| Crystal | Symmetry | Theory | Energy of formation [eV/atom] |
|---|---|---|---|
| SrZnAl9 | P63/mmc | ML-r2SCAN meta-GGA | -0.07 |
| sodium fluoride | Fm-3m | ML-r²SCAN0 | -2.98 |
| La3YGa8Fe4Cu8 | Imm2 | ML-r2SCAN meta-GGA | -0.32 |
| Zr4CuPb2C2 | R3m | ML-r2SCAN meta-GGA | -0.59 |
| Ca3YGe2Au2 | P-31c | ML-r2SCAN meta-GGA | -0.81 |
| Cs4Ga3ScS8 | R-3m | ML-r²SCAN+rVV10 | -1.39 |
| Ra3PaO6 | R-3 | ML-r2SCAN meta-GGA | -3.06 |
| AlVCu3Ni15 | Pmmm | ML-r2SCAN meta-GGA | -0.08 |